# Surrogate-model predictions (not first-principles results)

an ML model of the study of a defect (r2SCAN, against HSE06's band edges) predicts that a Hᵢ center in palladium oxide (PdO) in P4₂/m (remark: further charges may be stable) has a formation energy of the defect with the Fermi level at mid-gap, under growth conditions that favour it of 0.40 eV.

an ML model of the study of adsorption in HSE06 (starting from r2SCAN's structures) predicts that the (100) Sc₃Co₃Sn₅Bi₁₀ surface in Pm3̄m has a hydrogen adsorption energy calculated with the HSE06 hybrid functional of -0.07 eV.

ML-r2SCAN+U gives CaCr₂PaO₈ in I4̄m2 a m_e* of 3.5 m_0.

ML-r2SCAN+rVV10 with HSE06 band edges gives Pn3̄m Cu₂O (110)/P1̄ CaGe₂O₅ (101̄) a VBO (film relative to the substrate) of 2.49 eV.

ML-HSE06 hybrid DFT predicts that GaAl₄N₅ in P3m1 (remark: without LO-TO splitting) has a top zone-centre optical mode of 821 cm⁻¹.

ML-r2SCAN+rVV10 predicts that Ca3In2Se6 in C2/c (remark: without LO-TO splitting) has a top zone-centre optical mode of 259 cm⁻¹.

ML-r2SCAN with hybrid band edges gives amorphous Ti0.6Ga0.4O1.1N0.47 on 4H-SiC (remark: a learned potential made the glass; this method failed a lab check) a CBO (insulator relative to the semiconductor) of -0.54 eV.

ML-r2SCAN+rVV10 predicts that the Ti (112̄0)/1L BiOBr junction has an unrelaxed work of separation W_sep of 1.77 J m-2.